Ce2TlCs3Se6 [C2/m, #12] | ML-r2SCAN | ε_elec from r2SCAN: 6.76